crystal & symmetry & theory & elastic modulus c$_{11}$ [GPa] \\
\hline
Sr2La4MgGa & Ama2 & ML-r²SCAN & 46 \\
rhombohedral K$_{3}$S$_{2}$ & R$\bar{3}$m, No. 166 & ML-r²SCAN+rVV10 & 36 \\
tetragonal Ga$_{8}$Ru$_{7}$Sr$_{2}$ & P4$_{2}$/m, No. 84 & ML-r²SCAN & 190 \\
NaMn16Si6Bi4B6 & P3m1 & ML-r²SCAN & 168 \\
FrGdTe2 & R-3m & ML-r²SCAN+rVV10 & 55 \\
orthorhombic MoIn$_{6}$V$_{2}$Zr$_{9}$ & Cmmm, No. 65 & ML-r²SCAN & 178 \\
tetragonal TeZnIrSi$_{2}$ & I$\bar{4}$m2, No. 119 & ML-r²SCAN & 169 \\
cubic BeZn$_{3}$S$_{4}$ & P$\bar{4}$3m, No. 215 & ML-r²SCAN & 112 \\
monoclinic IrAgF$_{5}$ & C2/c, No. 15 & ML-r²SCAN & 58 \\
orthorhombic Ni$_{3}$Ga$_{3}$V$_{5}$Ca$_{3}$ & Ibam, No. 72 & ML-r²SCAN & 137 \\
cubic Zn$_{6}$Ca$_{3}$Ge$_{2}$ & Im$\bar{3}$m, No. 229 & ML-r²SCAN & 106 \\
tetragonal V$_{16}$Sr$_{9}$C$_{10}$Se$_{18}$ & P4$_{2}$/mcm, No. 132 & ML-r²SCAN & 150 \\
monoclinic Ga$_{2}$Ag$_{3}$Ca$_{2}$ & C2/m, No. 12 & ML-r²SCAN & 79 \\
monoclinic AgSiSe$_{3}$ & C2/m, No. 12 & ML-r²SCAN+rVV10 & 48 \\
Sr3Ni4Si4 & Immm & ML-r²SCAN & 143 \\
hexagonal Ir$_{2}$Cu$_{4}$In$_{6}$Zn$_{3}$Zr$_{3}$ & P6/mmm, No. 191 & ML-r²SCAN & 204 \\
tetragonal SnCa$_{2}$O$_{4}$ & I4/mmm, No. 139 & ML-r²SCAN & 264 \\
Mg2Sn9N13 & C2/m & ML-r²SCAN & 348 \\
rhombohedral CaHfC$_{2}$O$_{6}$ & R$\bar{3}$, No. 148 & ML-r²SCAN & 207 \\
triclinic BiGeO$_{4}$Br & P$\bar{1}$, No. 2 & ML-r²SCAN & 76 \\
tetragonal Co$_{2}$SrGeAs & I$\bar{4}$2m, No. 121 & ML-r²SCAN & 168 \\
orthorhombic ScAgSrS$_{2}$Se & Cmcm, No. 63 & ML-r²SCAN+rVV10 & 116 \\
hexagonal YCaTe$_{4}$N$_{7}$ & P6$_{3}$mc, No. 186 & ML-r²SCAN & 114 \\
hexagonal MnNiZr$_{2}$O$_{6}$ & P6$_{3}$, No. 173 & ML-r²SCAN+U & 298 \\